# ML estimates for known or invented materials

We ran ML-HSE06+SOC on Al0.1875Ga0.8125As0.875P0.125/Al0.9375Ga0.0625As on GaAs(001) (remark: this method failed a lab check) and found that its valence band offset Ev(Al0.1875Ga0.8125As0.875P0.125) − Ev(Al0.9375Ga0.0625As) is 0.40 eV.

We ran ML-HSE06+SOC on In0.25Ga0.75As0.625Sb0.375/GaAsSb (31.25% Sb), coherently strained to (110)-oriented InP (remark: this method failed a lab check) and found that its valence band offset Ev(In0.25Ga0.75As0.625Sb0.375) − Ev(GaAs0.6875Sb0.3125) is 0.05 eV.

We ran ML-HSE06+SOC on Si0.90625Ge0.09375/GaAs0.4375P0.5625 on GaP0.5Sb0.5(001) (remark: this method failed a lab check) and found that its valence band offset Ev(Si0.90625Ge0.09375) − Ev(GaAs0.4375P0.5625) is 0.08 eV.

When In0.25Al0.5625Ga0.1875As0.5Sb0.5/ZnTe, coherently strained to (110)-oriented GaSb is calculated with ML-HSE06+SOC (remark: this method failed a lab check), the valence band offset Ev(In0.25Al0.5625Ga0.1875As0.5Sb0.5) − Ev(ZnTe) is 0.32 eV.

We ran ML-HSE06+SOC on AlAsP (43.75% P)/AlAs, coherently strained to (001)-oriented InP (remark: this method failed a lab check) and found that its valence band offset Ev(AlAs0.5625P0.4375) − Ev(AlAs) is -0.08 eV.

When In0.1875Ga0.8125Sb/Zn0.5625Cd0.1875Mg0.25Se on InP(001) is calculated with ML-HSE06+SOC (remark: this method failed a lab check), the valence band offset Ev(In0.1875Ga0.8125Sb) − Ev(Zn0.5625Cd0.1875Mg0.25Se) is 1.97 eV.

We ran ML-HSE06+SOC on Si0.625Ge0.34375Sn0.03125/SiGe (9.375% Ge), coherently strained to (001)-oriented Si0.75Ge0.25 (remark: this method failed a lab check) and found that its valence band offset Ev(Si0.625Ge0.34375Sn0.03125) − Ev(Si0.90625Ge0.09375) is 0.30 eV.

We ran ML-HSE06+SOC on InAs/In0.25Al0.5Ga0.25Sb, coherently strained to (001)-oriented In0.1875Al0.8125Sb (remark: this method failed a lab check) and found that its valence band offset Ev(InAs) − Ev(In0.25Al0.5Ga0.25Sb) is -0.27 eV.

We ran ML-HSE06+SOC on In0.25Ga0.75As0.25Sb0.75/InAlAs (56.25% In), coherently strained to (001)-oriented InP (remark: this method failed a lab check) and found that its valence band offset Ev(In0.25Ga0.75As0.25Sb0.75) − Ev(In0.5625Al0.4375As) is 0.98 eV.

When SiGe (21.875% Ge)/SiGe (90.625% Ge), coherently strained to (001)-oriented Si0.5Ge0.5 is calculated with ML-HSE06+SOC (remark: this method failed a lab check), the valence band offset Ev(Si0.78125Ge0.21875) − Ev(Si0.09375Ge0.90625) is -0.59 eV.

When InAlN (12.5% In)/In0.1875Al0.6875Ga0.125N, coherently strained to (0001)-oriented ZnO is calculated with ML-HSE06+SOC (remark: this method failed a lab check), the valence band offset Ev(In0.125Al0.875N) − Ev(In0.1875Al0.6875Ga0.125N) is -0.16 eV.

We ran ML-HSE06+SOC on InAlP (68.75% In)/SiGe (43.75% Ge), coherently strained to (110)-oriented Al0.5625Ga0.4375As (remark: this method failed a lab check) and found that its valence band offset Ev(In0.6875Al0.3125P) − Ev(Si0.5625Ge0.4375) is -0.69 eV.

When Al0.5625Ga0.4375N/ZnO on Cd0.125Zn0.875O(0001) is calculated with ML-HSE06+SOC (remark: this method failed a lab check), the valence band offset Ev(Al0.5625Ga0.4375N) − Ev(ZnO) is -0.21 eV.

When In0.5Al0.5As0.5625Sb0.4375/InAs, coherently strained to (001)-oriented GaSb is calculated with ML-HSE06+SOC (remark: this method failed a lab check), the valence band offset Ev(In0.5Al0.5As0.5625Sb0.4375) − Ev(InAs) is 0.11 eV.

We ran ML-HSE06+SOC on AlGaAs (12.5% Al)/GaAsP (62.5% P), coherently strained to (110)-oriented GaAs (remark: this method failed a lab check) and found that its valence band offset Ev(Al0.125Ga0.875As) − Ev(GaAs0.375P0.625) is 0.12 eV.

We ran ML-HSE06+SOC on GaAs0.6875Sb0.3125/In0.5625Ga0.4375P on In0.5Al0.5As(001) (remark: this method failed a lab check) and found that its valence band offset Ev(GaAs0.6875Sb0.3125) − Ev(In0.5625Ga0.4375P) is 0.61 eV.

When In0.75Ga0.25As0.4375P0.5625/In0.25Al0.75P0.5Sb0.5 on AlP(110) is calculated with ML-HSE06+SOC (remark: this method failed a lab check), the valence band offset Ev(In0.75Ga0.25As0.4375P0.5625) − Ev(In0.25Al0.75P0.5Sb0.5) is -0.28 eV.

When Al0.1875Ga0.8125As/AlAs0.8125P0.1875 on GaAs(001) is calculated with ML-HSE06+SOC (remark: this method failed a lab check), the valence band offset Ev(Al0.1875Ga0.8125As) − Ev(AlAs0.8125P0.1875) is 0.55 eV.

We ran ML-HSE06+SOC on GaP/Al0.9375Ga0.0625P on Si0.25Ge0.75(001) (remark: this method failed a lab check) and found that its valence band offset Ev(GaP) − Ev(Al0.9375Ga0.0625P) is 0.56 eV.

We ran ML-HSE06+SOC on Al0.75Ga0.25As0.1875Sb0.8125/Hg0.25Cd0.75Se on MgS0.3125Te0.6875(110) (remark: this method failed a lab check) and found that its valence band offset Ev(Al0.75Ga0.25As0.1875Sb0.8125) − Ev(Hg0.25Cd0.75Se) is 0.99 eV.

When CdSeTe (81.25% Te)/CdSeTe (50% Te), coherently strained to (110)-oriented MgTe is calculated with ML-HSE06+SOC (remark: this method failed a lab check), the valence band offset Ev(CdSe0.1875Te0.8125) − Ev(CdSe0.5Te0.5) is 0.19 eV.

We ran ML-HSE06+SOC on AlSb/In0.0625Ga0.9375As0.3125Sb0.6875, coherently strained to (110)-oriented AlAs0.375Sb0.625 (remark: this method failed a lab check) and found that its valence band offset Ev(AlSb) − Ev(In0.0625Ga0.9375As0.3125Sb0.6875) is -0.17 eV.

When GaAs/Al0.75Ga0.25As on Ge(001) is calculated with ML-HSE06+SOC (remark: this method failed a lab check), the valence band offset Ev(GaAs) − Ev(Al0.75Ga0.25As) is 0.44 eV.

When Si0.25Ge0.6875Sn0.0625/SiGe (96.875% Ge), coherently strained to (001)-oriented Si is calculated with ML-HSE06+SOC (remark: this method failed a lab check), the valence band offset Ev(Si0.25Ge0.6875Sn0.0625) − Ev(Si0.03125Ge0.96875) is -0.08 eV.